Rough figures, taken from calculations and perturbed at random.

Entry for interstitial Ca (Ca(i)) diffusion in zinc-blende BN (charge state +2) (remark: In r2SCAN a form with the displaced host atom further from the guest, or the host further rearranged, lies up to 0.3 eV below the lowest compact form): approximate hybrid DFT (HSE06) ΔEm for 3D migration = 1.8 eV.
Estimated free energy of solute segregation to grain boundaries for Mo with H in solid solution (600 K) (approximate DFT (r2SCAN)): -0.75 eV.
At the approximate DFT (r2SCAN) level, the change in band lineup (Al0.25Ga0.75As minus GaAs) for the B-on-Al or B-on-Ga substitutional defect at the interface of Al0.25Ga0.75As on (001) GaAs (impurity sheet density 1.56×10¹⁴ cm⁻²) is 0.0 eV.
The short answer is that the approximate dielectric-dependent hybrid + SOC conduction-band offset (SrZrO3 minus Sr0.5Pb0.5SnO3) for the Pb0.5Sr0.5SnO3/SrZrO3 heterojunction on SrZrO3(001) (remark: this method failed a lab check: barrier for electrons) is about 1.98 eV.
Evaluating the barrier height ΦBp for a ZrRu contact to 6H-SiC(0001) (remark: this method failed its lab check) with approximate r2SCAN with HSE06 band edges gives 2.0 eV.
Modelling Sb for Si in plane 4 (site 1, with 1 Ge and 3 Si as neighbours) at a contact of amorphous Ti0.33(Si,Ge)0.67 on Si0.5Ge0.5, sample 4 with approximate r2SCAN (VASP, relaxed, force limit: 0.015, k points: 4, spin orbit: False), one finds that the ΔΦBn is about -0.4 eV.
